To the reader: each result here is what a machine-learned model estimates the named functional would give, not a calculation or measurement. Some random noise has been added.

When an extra carbon atom between lattice sites at the plane of contact between Cr and Si (111) (remark: an idealized interface) is treated with estimated DFT-r2SCAN, the interface segregation energy (referenced to the dopant inside the semiconductor, negative if the best interface site attracts it) is -2.40 eV.
Property: solute segregation energy (energy with the dopant at its preferred interface site less that with it in the semiconductor); system: the Pd_i defect at the buried interface of amorphous Lu0.8Ti0.2O1.6-covered Si (001) (remark: an idealized interface; a learned potential made the glass); estimated DFT-r2SCAN value: -0.94 eV.
The estimated DFT-r2SCAN number for the interface segregation energy (referenced to the dopant inside the semiconductor, negative if the best interface site attracts it) of one platinum atom in an interstitial position sitting between the Pt film and the Si (110) surface (remark: an idealized interface) is -2.0 eV.
Estimated DFT-r2SCAN | substitutional antimony placed at the NiSi2-on-Si (110) interface (remark: an idealized interface) | dopant segregation energy (positive if the dopant prefers the semiconductor interior to every interface site) | -0.3 eV
Turning to an interstitial molybdenum atom at the boundary between Ge (111) and a film of Zr2Si (remark: an idealized interface), the estimated DFT-r2SCAN minimum segregation energy (interface minus semiconductor interior, at the most favourable site) amounts to -3.6 eV.
As for one manganese atom in an interstitial position in the interfacial region of RhSi/Ge (001) (remark: an idealized interface), the segregation energy per dopant atom with estimated DFT-r2SCAN comes out at -2.04 eV.
The value we adopt for the estimated DFT-r2SCAN best-site segregation energy (interface minus semiconductor interior) of the fluorine interstitial at the PdGe (MnP type)/Si (001) interface (remark: an idealized interface) is -1.2 eV.
The estimated DFT-r2SCAN number for the bulk-to-interface transfer energy (dopant energy at the best interface site minus that in the semiconductor) of a substitutional magnesium atom at the interface between VSi2 and Ge (001) (remark: an idealized interface) is -1.3 eV.
With estimated DFT-r2SCAN, the interface segregation energy (referenced to the dopant inside the semiconductor, negative if the best interface site attracts it) for indium on a host lattice site at an interface site in the AuSn (relaxed from COD 1510301)/Si (001) stack (remark: an idealized interface) is -1.93 eV.
The short answer is that the estimated DFT-r2SCAN segregation energy (energy change on moving the dopant from inside the semiconductor to its most stable interface site) for the phosphorus-on-Si substitution placed at the ScPt3-on-Si (111) interface (remark: an idealized interface) is -0.76 eV.
Modelling the B_Si substitutional defect sitting between the Rh2Si film and the Si (111) surface (remark: an idealized interface) with estimated DFT-r2SCAN, one finds that the energy of segregation (dopant at the optimal interface site minus dopant in the semiconductor) is -0.82 eV.
If estimated DFT-r2SCAN is used for an interface between Ru (hcp) and Ge (001) containing interstitial tungsten (remark: an idealized interface), the resulting segregation energy per dopant atom is -3.6 eV.
